Surrogate-model predictions for materials that may not exist (not calculations).

Task: estimate the ML-r2SCAN result for Nb2FeCoSi4 [Cm].
Answer: bulk modulus 194 GPa

Q: What does ML-r2SCAN+D4 give for H2O [Pbcm]?
A: The bulk modulus is 17.1 GPa.